Estimates, from a fitted model

# ML-estimated thermal conductivity [W/(cm K)]; ML-estimated Debye characteristic temperature [K]; ML-estimated atomic volume [Å³ per atom]; ML-estimated volume modulus [GPa]
Ga2S12Si3Sr3 0.0140 311 23 46.7
FeAsSe2O 0.0223 206 21 26.2
MnAsSe3 0.0341 195 24 32.6
Cs3DyEr2S6 0.0144 239 29 46.7
EuZnGe2 0.093 259 22 55
Ni0.91S1.4Se0.6 0.0407 361 16.4 81
KEu2YMo2O10 0.0240 376 14.4 103
Ca1.008Mg0.984Fe0.005Mn0.0028Zn0.0002C2O6 0.057 581 10.6 98
Li2ScBiF8 0.0135 364 12.2 67
Cd0.86Mn0.14Te 0.0166 152 33 39.7
Ca3AlP3 0.0254 404 23 57
cubic TeLaP [F-43m, #216] 0.0164 252 27 62
Si0.75Ge0.25S2 0.0346 288 24 23.7
TlAg5Te3 0.00204 131 25 42.7
BaAgN 0.0197 210 23 57
Li2GeTe3 0.0163 164 29 22.9